In addition, the ML-estimated bulk modulus of NiS₁.₈₇Se₀.₁₃ is 73 gigapascals.
In addition, the ML-estimated band gap of Bi₁.₉Cr₀.₁S₃ is 0.21 eV.
In addition, the ML-estimated static dielectric constant of V2Cd3O8 is 7.9.
In addition, the ML-estimated highest phonon frequency of ZnTeO₄ is 802 wavenumbers.
In addition, the ML-estimated bulk modulus of Zr₂FeN₂Cl₄ is 41.6 gigapascals.
In addition, the ML-estimated band gap of Cd₃I₂Se₂ is 2.46 eV.
In addition, the ML-estimated band gap of Sr₆CrSb₂O₁₂ is 0.98 eV.
In addition, the ML-estimated band gap of Cs₄Hg₀.₉Pb₀.₁Se₄HO₀.₅ is 1.90 eV.